ML-r²SCAN gives the Zr-Ir-Zn compound Zr<sub>6</sub>IrZn (I-4m2) a volumetric mass density of 8.17 g cm⁻³. ML-r²SCAN gives nickel ditelluride (NiTe<sub>2</sub>) (P-1) an imaginary permittivity ε″ at 633 nm of 21.0. ML-r²SCAN predicts that WRh<sub>6</sub>Ge (tungsten rhodium germanide) (P4/mmm) has an imaginary part of the interband dielectric function at 2 eV of 48.3. ML-r²SCAN gives the V-Rh-Pt compound VRhPt<sub>2</sub> (Amm2) a N(E<sub>F</sub>) including spin-orbit coupling of 0.81 per eV per atom. ML-r²SCAN gives MgPd2Au5 (Pbam) a ρ<sub>0</sub> × λ of 15.2 ×10⁻¹⁶ Ω m². ML-r2SCAN shifted to the HSE06 gap gives CO<sub>3</sub>Sn (R-3) a refractive index at 589 nm for light polarized along c of 1.91. ML-r2SCAN+rVV10 predicts that Sc4ErSe3 (Cmmm) has a fraction of daylight transmitted by a 10-nm-thick film of 45.1 %. ML-r2SCAN+U gives Sr2NiRhO6 (I4/m) a Debye temp. of 434 K.